Approximate values: calculated results with some random noise added.

The table lists the approximate dielectric-dependent hybrid+SOC VBO (first layer relative to the second layer) for β-Al1.25Ga0.75O3/β-Al1.25In0.25Ga0.5O3 on β-Al1.25Ga0.75O3(001) (remark: this method failed a lab check: barrier for holes) as about -0.1 eV.
The approximate HSE06 result for the E_b for neutral pair from neutral constituents (energy cost of separating the pair) of the Sc_Ga-Fe_Ga associate in GaN is about 0.27 eV.
Evaluating the partitioning energy (bulk AlAs minus bulk GaAs) for Sb in place of As at the interface of AlAs on GaAs(001) (1.56×10¹⁴ per cm²) with approximate HSE06 gives about 0.3 eV.
Based on approximate r2SCAN+rVV10 with HSE06 band edges, the VBO (film relative to the substrate) for a film of cubic CdTe(110) on monazite NdPO4(001) (remark: 4f levels left out) is estimated at 3.68 eV.
In the case of vacancy-mediated Te diffusion on the As sublattice in AlAs (2+ charge state) (remark: The guest and the vacancy have formal charges of one sign, so they may repel, and be kept together only by the definition), the migration barrier for 3D diffusion from approximate HSE06 is 2.66 eV.
The approximate HSE06+SOC result for the CBO (second layer relative to the first layer) of Si0.4375Ge0.5625/Si0.4375Ge0.4375Sn0.125 on Ge(001) is about -0.1 eV.
Evaluating the segregation energy relative to the bulk for a-Ti0.33Si0.67/Si interface model 2 with In_Si in plane 4 (site 1, 4 Si in the first shell) with approximate r2SCAN (VASP, relaxed) gives about -0.07 eV.
The approximate r2SCAN with HSE06 band edges data give the Schottky barrier height for holes for the CoSi2/Si(111) interface, with N segregation (remark: this method failed its lab check) as about 0.87 eV.
Result for the Va_N-Ge_Al associate in AlN, approximate HSE06 level, metastable trap depth E_c − E_t (−/2−): 0.9 eV.
